Surrogate-model predictions

Calculations on the Si(i)-As(O) complex in zircon-type ZrSiO4 with surrogate HSE06 yield a binding energy of the complex (energy released on pairing) for neutral pair from neutral constituents of 3.36 eV.
Calculations on the P(Hf)-Ca(Hf) complex in monoclinic hafnium oxide [P21/c, monoclinic] with ML-predicted HSE06 yield a binding energy of the complex (energy released on pairing) for Ca(Hf)′′ + P(Hf)• → (Ca(Hf)–P(Hf))′ of 1.05 eV.
With ML-HSE06, we obtain for the Ga(i)-O(N) complex in gallium nitride a binding energy of the complex (energy released on pairing) for neutral pair from neutral constituents of 0.82 eV.
Calculations on the Pt(Si)-Pd(Si) complex in silicon with ML-estimated HSE06 yield a binding energy of the complex (energy released on pairing) for n-type limit, E_F = E_c of 1.02 eV.
With surrogate HSE06, we obtain for the S(C)-F(C) complex in 4H-silicon carbide a binding energy of the complex (energy released on pairing) for neutral pair from neutral constituents of 1.71 eV.
With surrogate HSE06, we obtain for the W(Hf)-Fe(Hf) complex in HZO [Pc, monoclinic] (ordered arrangement of the alloy atoms) a binding energy of the complex (energy released on pairing) for Fe(Hf)′′ + W(Hf)′ → (Fe(Hf)–W(Hf))′′′ of -0.14 eV.
With ML-estimated HSE06, we obtain for the H(i)-Li(Mo) complex in molybdenite (molybdenum disulfide) [P63/mmc, hexagonal] a binding energy of the complex (energy released on pairing) for p-type limit, E_F = E_v of 1.19 eV.
Calculations on the V(B)-Ni(B) complex in c-boron nitride with ML-predicted HSE06 yield a binding energy of the complex (energy released on pairing) for Ni(B)′′ + V(B)′′′ → (Ni(B)–V(B))′′′′′ of -1.44 eV.
With ML-predicted HSE06, we obtain for Sn on Ge's site next to interstitial Co in diamond-cubic Ge [Fd-3m] a binding energy of the complex (energy released on pairing) for p-type limit, E_F = E_v of -0.02 eV.
With ML-HSE06, we obtain for the W(Al)-Li(Al) complex in alpha-alumina [R-3c, rhombohedral] a binding energy of the complex (energy released on pairing) for Li(Al)′′ + W(Al)• → (Li(Al)–W(Al))′ of 1.09 eV.
With ML-HSE06, we obtain for the Si(In)-Ga(O) complex in bixbyite indium oxide [Ia-3, cubic] a binding energy of the complex (energy released on pairing) for Ga(O)••••• + Si(In)• → (Ga(O)–Si(In))•••••• of 0.02 eV.
Calculations on Na on Ti's site next to P on Ti's site in rutile TiO2 [P42/mnm] with estimated HSE06 yield a binding energy of the complex (energy released on pairing) for Fermi level at the host's own trapped hole's level of 0.64 eV.
With surrogate HSE06, we obtain for Ge on Ce's site next to Ge on Ce's site in ceria (CeO2) [Fm-3m] a binding energy of the complex (energy released on pairing) for Ge(Ce)× + Ge(Ce)• → (Ge(Ce)–Ge(Ce))• of 0.48 eV.
With ML-predicted HSE06, we obtain for Ba on Ca's site next to interstitial F in CaF2 [Fm-3m] a binding energy of the complex (energy released on pairing) for neutral pair from neutral constituents of 0.44 eV.
With surrogate HSE06, we obtain for the O(i)-V(Ga) complex in beta-gallium oxide [C2/m, monoclinic] a binding energy of the complex (energy released on pairing) for V(Ga)• + O(i)× → (V(Ga)–O(i))• of 2.24 eV.
With estimated HSE06, we obtain for Al on Hf's site next to interstitial F in HfSiO4 [I41/amd] a binding energy of the complex (energy released on pairing) for Al(Hf)× + F(i)× → (Al(Hf)–F(i))× of 1.65 eV.
With ML-estimated HSE06, we obtain for the In(Zr)-Hf(Zr) complex in monoclinic zirconia a binding energy of the complex (energy released on pairing) for neutral pair from neutral constituents of -0.02 eV.
Calculations on the Hf(In)-Al(Ga) complex in CuAu-type InGaAs2 (ordered arrangement of the alloy atoms) with estimated HSE06 yield a binding energy of the complex (energy released on pairing) for Al(Ga)× + Hf(In)• → (Al(Ga)–Hf(In))• of -0.04 eV.
Calculations on the S(Sb)-La(Ga) complex in gallium antimonide with surrogate HSE06 yield a binding energy of the complex (energy released on pairing) for La(Ga)× + S(Sb)• → (La(Ga)–S(Sb))• of 0.63 eV.
With ML-estimated HSE06, we obtain for interstitial Cu next to interstitial Cu in rutile GeO2 [P42/mnm] a binding energy of the complex (energy released on pairing) for Cu(i)• + Cu(i)•• → (Cu(i)–Cu(i))••• of -0.21 eV.
With surrogate HSE06, we obtain for the Ni(i)-Y(Zn) complex in zinc-blende ZnS [F-43m, cubic] a binding energy of the complex (energy released on pairing) for Y(Zn)• + Ni(i)• → (Y(Zn)–Ni(i))•• of -0.3 eV.
With ML-predicted HSE06, we obtain for Br on O's site next to Sr on Zn's site in wurtzite ZnO [P63mc] a binding energy of the complex (energy released on pairing) for p-type limit, E_F = E_v of -0.08 eV.
With ML-HSE06, we obtain for the Sn(In)-Cd(Ga) complex in IGZO [P2/m, monoclinic] (ordered arrangement of the alloy atoms) a binding energy of the complex (energy released on pairing) for Cd(Ga)′ + Sn(In)• → (Cd(Ga)–Sn(In))× of 0.35 eV.
With ML-HSE06, we obtain for the P(Si)-Fe(Si) complex in alpha-quartz silica a binding energy of the complex (energy released on pairing) for Fe(Si)× + P(Si)• → (Fe(Si)–P(Si))• of 0.31 eV.